Surrogate-model predictions

| crystal | theory | remark | W_sep [J/m²] |
|---|---|---|---|
| P21/c Ba2TiO4(010) on Pmc21 AlGaN2(010) [wurtzite (10-10)] | surrogate r²SCAN+rVV10 | - | 1.15 |
| Y(0001) on Sr-ended SrHfO3(010) (orthorhombic perovskite structure) | surrogate r²SCAN+rVV10 | this method failed a lab check: a work of adhesion's change between two substrates | 1.54 |
| PtSn(10-10) covered by ZrGe2(010) | surrogate r²SCAN+rVV10 | - | 1.83 |
| cubic PbTiO3(100) covered by Pt2Si(100) | surrogate r²SCAN+rVV10 | this method failed a lab check: work of separation | 1.22 |
| ErMg(111) covered by ScPt(110) | surrogate r²SCAN+rVV10 | - | 2.53 |
| tetragonal GeO2(110) covered by FeSe2(101) | surrogate r²SCAN+rVV10 | - | 0.43 |
| Sc2S3(001) covered by SiC(110) (F-43m) | surrogate r²SCAN+rVV10 | - | 1.12 |
| Fm-3m HoTe(100) on I4/mmm In(101) | surrogate r²SCAN+rVV10 | - | 0.96 |